According to ML-r2SCAN, Sc5Zn6GaCo5Cu5 [P3] has a width of the hyperbolic frequency range of 0.000 eV.
At the ML-r2SCAN+rVV10 level, La9Sb5O5 [P4/n, no. 85] shows a width of the hyperbolic frequency range of 0.225 eV.
According to ML-r2SCAN, CePa5GaIr5 [Fmmm, no. 69] has a width of the hyperbolic frequency range of 0.000 eV.
At the ML-r2SCAN level, LaAg2Al5 [Cmm2] shows a width of the hyperbolic frequency range of 0.000 eV.
According to ML-r2SCAN, Ti4Nb4Ru [Fmmm, no. 69] has a width of the hyperbolic frequency range of 0.000 eV.
At the ML-r2SCAN level, Ta4TiMn6Co [P-31m] shows a width of the hyperbolic frequency range of 0.000 eV.
At the ML-r2SCAN level, TaRhTe4 [Pmn21, no. 31] shows a width of the hyperbolic frequency range of 0.000 eV.
According to ML-r2SCAN, Y3SnIn3Ge2 [P-62m] has a width of the hyperbolic frequency range of 0.000 eV.
At the ML-r2SCAN level, La2GeCd [P21/m, no. 11] shows a width of the hyperbolic frequency range of 0.000 eV.
At the ML-r2SCAN+rVV10 level, tantalum triselenide [P21/m, no. 11] shows a width of the hyperbolic frequency range of 0.574 eV.
According to ML-r2SCAN, Hf2Sc9B19Ir6Pb3 [Imm2, no. 44] has a width of the hyperbolic frequency range of 0.000 eV.
At the ML-r2SCAN+rVV10 level, Sr4BiP [P4/mmm, no. 123] shows a width of the hyperbolic frequency range of 0.000 eV.